Q: What does ML-r2SCAN give for InIrMg2(110) (F-43m)?
A: The work function is 4.1 eV.